Estimates, from a fitted model

For each compound: ML-estimated static dielectric constant; ML-estimated band gap [eV]; ML-estimated heat of formation [eV/atom]
Pb1.38Ca1.62O4: 17.2 2.35 -2.10
NiFe1.42Al0.58O4 (space group Fd-3m): 13.5 2.09 -1.96
Sr1.64La0.36RhO4: 18.3 0.88 -2.37
Co2(SO3)3: 6.6 4.19 -1.42
GaGeTaO6: 21.0 4.34 -2.45
Mg0.94Tm0.001Mo1.059O4: 6.6 4.92 -2.40
Cs2Li3Cr3ClO14: 6.7 2.57 -1.86
Ga5CuS8: 9.1 2.57 -0.89